Estimates, from a fitted model

Columns: ML-estimated Debye temperature [kelvin]; ML-estimated volume per atom [Å³/atom]; ML-estimated bulk modulus [GPa]; ML-estimated heat of formation [eV/atom]
Ag3Cu2SbO6 257, 13.06, 96, -0.80
SrAuP 260, 22.8, 72, -0.93
LaCoSn2 260, 23.1, 79, -0.57
CoGa5Sr 333, 18.52, 73, -0.36
VRhSi 502, 13.43, 209, -0.71
Fe2.22Co0.7Ge1.02Te2 221, 18.31, 49.9, -0.17
Ge2SZn8 (P4/mmm) 292, 17.85, 64, -0.14
La3Ga1.94Al3.06SnO14 452, 12.93, 132, -3.15